Rough figures, taken from calculations and perturbed at random.

If approximate HSE06 is used for a defect pair of Si at the La position and Ge at the La position (Si_{La}–Ge_{La}) in A-type lanthanum(III) oxide, the resulting E_b for Ge_{La}• + Si_{La}• ⇌ (Ge_{La}-Si_{La})•• (positive means attraction) is about -0.06 eV.
Question: For a defect pair of Si at the Hf position and La at the Hf position (Si_{Hf}–La_{Hf}) in polar orthorhombic hafnium dioxide (No. 29), what is the E_b for La_{Hf}′ + Si_{Hf}• ⇌ (La_{Hf}-Si_{Hf})× (positive means attraction) in approximate r²SCAN? Answer: about 0.58 eV.
Approximate PBE0 E_b for N_{B}× + Si_{B}• ⇌ (N_{B}-Si_{B})• (positive means attraction) for a defect pair of Si at the B position and a N-on-B antisite (Si_{B}–N_{B}) in hexagonal boron nitride: -0.2 eV.
Note that the approximate HSE06 E_b for Sr_{Hf}× + Sr_{Hf}• ⇌ (Sr_{Hf}-Sr_{Hf})• (positive means attraction) for a defect pair of Sr at the Hf position and Sr at the Hf position (Sr_{Hf}–Sr_{Hf}) in hafnium zirconate (HfZrO₄) (No. 7, ordered alloy phase) (remark: the host may rearrange around Sr_Hf–Sr_Hf(+1); a lower state of Sr_Hf–Sr_Hf(+1) may be missing; the host may rearrange around Sr_Hf(+1)) is about 1.13 eV.
Using approximate r²SCAN, we find that the E_b for V_{O}•• + Hᵢ• ⇌ (V_{O}-Hᵢ)••• (positive means attraction) for a vacancy of O next to interstitial H in wurtzite BeO (P63mc) is about -1.25 eV.
Approximate HSE06 predicts the E_b for C_{Al}× + C_{O}′ ⇌ (C_{Al}-C_{O})′ (positive means attraction) for a defect pair of C at the O position and C at the Al position (C_{O}–C_{Al}) in alpha-aluminium oxide (remark: a level of C_Al–C_O may be missing) to be about 5.43 eV.
Approximate PBE0 predicts the E_b for Li_{Zn}′ + N_{O}′ ⇌ (Li_{Zn}-N_{O})′′ (positive means attraction) for a defect pair of N at the O position and Li at the Zn position (N_{O}–Li_{Zn}) in indium gallium zinc oxide (InGaZnO₄) (No. 10, ordered alloy phase) to be -0.7 eV.
For a system consisting of N on O's site next to a vacancy of O in cubic Sc2O3 (Ia-3), the approximate HSE06 E_b for Fermi energy at mid-gap (positive means attraction) is 0.88 eV.
Approximate PBE0 predicts the E_b for Ge_{In}• + Zn_{In}′ ⇌ (Ge_{In}-Zn_{In})× (positive means attraction) for a defect pair of Zn at the In position and Ge at the In position (Zn_{In}–Ge_{In}) in bixbyite indium sesquioxide (No. 206) to be about 0.54 eV.
The approximate HSE06 functional places the E_b for Fermi energy at the valence band edge (positive means attraction) for a defect pair of an O interstitial and substitutional P (Oᵢ–P_{Ge}) in germanium (Ge) at about 0.7 eV.
The predicted E_b for V_{Se}× + V_{Se}× ⇌ (V_{Se}-V_{Se})× (positive means attraction) for a defect pair of a vacancy on the Se sublattice and a vacancy on the Se sublattice (V_{Se}–V_{Se}) in zinc monoselenide (ZnSe), using approximate r²SCAN, is about 0.5 eV.
With the approximate HSE06 functional, the E_b for Ge_{Si}× + O_{C}× ⇌ (Ge_{Si}-O_{C})× (positive means attraction) for a defect pair of O at the C position and Ge at the Si position (O_{C}–Ge_{Si}) in 4H-carborundum works out to 0.6 eV.
The approximate PBE0 data give the E_b for Si_{Hf}× + Liᵢ• ⇌ (Si_{Hf}-Liᵢ)• (positive means attraction) for a defect pair of a Li interstitial and Si at the Hf position (Liᵢ–Si_{Hf}) in baddeleyite-type hafnium dioxide as 1.26 eV.
At the approximate PBE0 level, the E_b for Zn_{Al}′ + Zr_{Al}• ⇌ (Zn_{Al}-Zr_{Al})× (positive means attraction) for a defect pair of Zr at the Al position and Zn at the Al position (Zr_{Al}–Zn_{Al}) in corundum (aluminium oxide) is about 0.61 eV.
Approximate PBE0 puts the E_b for V_{Al}′′ + V_{N}• ⇌ (V_{Al}-V_{N})′ (positive means attraction) for a vacancy of Al next to a vacancy of N in wurtzite AlN (P63mc) (remark: v_Al can rearrange into a lower defect) at 2.67 eV.
